Properties predicted by machine learning.

When yttrium iridium platinum selenide (Y8IrPtSe6) (Cmmm) is calculated with ML-DFT-LDA, the G is 43.7 GPa.
When Rb2TiO3 (Cmcm) is calculated with ML-HSE06 hybrid DFT, the ε(0) is 11.8.
We ran ML-r2SCAN with HSE06's shift on non-crystalline Si0.66Sr0.23P0.11Ox (remark: a learned potential made the glass; this method failed a lab check) and found that its predicted Tauc-plot optical bandgap is 6.74 eV.
We ran ML-r2SCAN with HSE06 band edges on the Zr2Co/GaN (000-1) contact (remark: this method failed a lab check) and found that its Ec − EF at the interface is 0.56 eV.
When Si9Ir3Os7W7 (Pnma) is calculated with ML-DFT (PBEsol), the G is 129 GPa.
When the Nb3Sb/SiGe (110) contact is calculated with ML-r2SCAN with HSE06 band edges (remark: this method failed a lab check), the Ec − EF at the interface is 0.57 eV.
When the In0.0625Ga0.9375As0.5625Sb0.4375–Zn0.25Cd0.1875Mg0.5625S0.375Se0.625 heterointerface grown on InP(001) is calculated with ML-HSE06 + spin-orbit coupling (remark: this method failed a lab check), the band offset CBM(second layer) − CBM(first layer) is 0.28 eV.
We ran ML-DD-RSH-CAM on a Te monovacancy in ZnMgTeS (P3m1) (remark: further charges may be stable) and found that its (+1/0) defect level above the top of the valence band is 1.52 eV.
We ran ML-r2SCAN meta-GGA on Zr2VCo intermetallic (Pnma) and found that its predicted bandgap is 0.00 eV.
We ran ML-r2SCAN meta-GGA on ZnPd2Au3 intermetallic (Pm-3m) and found that its heat of formation is -0.23 eV atom⁻¹.
We ran ML-r2SCAN+rVV10 on cesium cobalt nickel hydride (Cs4CoNiH8) (Pnma) and found that its effective mass of electrons is 2.31 mₑ.
When lanthanum aluminum phosphide (LaAlP2) (P21/m) is calculated with ML-DD-r2SCANH with spin-orbit coupling, the predicted bandgap is 0.81 eV.
When the VNi3/CdSe (10-10) contact is calculated with ML-r2SCAN with HSE06 band edges (remark: this method failed a lab check), the Ec − EF at the interface is -0.17 eV.
When hexagonal MoS2 (0001) deposited on hexagonal Zr (0001) is calculated with ML-r2SCAN+rVV10 (remark: this method failed a lab check), the interface separation energy is 2.20 J/m^2.
We ran ML-r2SCAN meta-GGA on La5Co2Pt intermetallic (I4/mcm) and found that its G is 10.1 GPa.
We ran ML-r2SCAN meta-GGA on a neutral O vacancy in Ce2ON2 (I4/mmm) (O-rich) and found that its defect formation energy is 5.32 eV.
When the (100) surface of Ta2V2N3 (C2/m) is calculated with an ML model of the study of adsorption in HSE06 (starting from r2SCAN+rVV10's structures), the S adsorption energy (HSE06) is -2.82 eV.
We ran ML-HSE06 + spin-orbit coupling on the GaP–GaAs0.625P0.375 heterointerface grown on GaAs(001) (remark: this method failed a lab check) and found that its band offset CBM(second layer) − CBM(first layer) is 0.20 eV.
We ran ML-r2SCAN+rVV10 with HSE06 band edges on a Cl monovacancy in NaGe3Br6Cl3 (Pbam) (in the growth limit that most favours this defect) (remark: further charges may be stable) and found that its formation energy (EF = Eg/2) is 0.90 eV.
We ran ML-r2SCAN with hybrid band edges on a-Pr0.6Lu0.4O1.5/GaN (remark: a learned potential made the glass; this method failed a lab check; 4f levels left out) and found that its conduction band offset (insulator minus the semiconductor) is 1.43 eV.
When Ba2Mg2SiIr2O15 (P312) is calculated with ML-r2SCAN meta-GGA, the hole effective mass is 6.5 mₑ.
When the Sb12SiO20 (110) surface (I-4) is calculated with ML-r2SCAN meta-GGA, the surface energy is 0.29 J/m^2.
When Ra2TeSe (R-3m) is calculated with ML-r2SCAN+rVV10, the hole effective mass is 0.97 mₑ.
We ran ML-r2SCAN+rVV10 with HSE06 band edges on Cmce Ba5Sb4(100) on F-43m SiGe(110) and found that its band offset VBM(film) − VBM(substrate) is -0.30 eV.
When migration of the Al interstitial in indium aluminum antimonide (InAlSb2) (P-4m2) (ion charge: 3, path: the easiest) is calculated with ML-HSE06 on a learned potential's paths, the migration energy is 0.84 eV.
We ran ML-HSE06 hybrid DFT on beryllium gallium aluminum oxide (BeGa2Al2O7) (P21) and found that its ε_inf is 3.05.
When a NbC (100) contact to ML WSi2N4 is calculated with ML-r2SCAN+rVV10, the rigid work of separation is 0.43 J/m^2.
When strontium lead oxide (Sr3Pb2O7) (Ccce) is calculated with an ML model of an optimally tuned hybrid with spin-orbit coupling, the predicted bandgap is 2.45 eV.
When NaTlPo (P4/nmm) is calculated with ML-r2SCAN+rVV10, the compression modulus is 19.5 GPa.
We ran ML-r2SCAN+rVV10 with HSE06 band edges on Cr incorporated on the Mg sublattice in cadmium magnesium telluride (CdMgTe2) (R3m) (remark: further charges may be stable) and found that its (0/−1) defect level above the top of the valence band is 1.63 eV.
When V_W migration in W3Mo13 intermetallic (Amm2) (path: the easiest) is calculated with ML-r2SCAN on a learned potential's paths, the migration energy is 2.11 eV.
When silver copper sulfide (AgCu3S3) (R-3) is calculated with ML-r2SCAN meta-GGA, the ωp is 2.91 eV.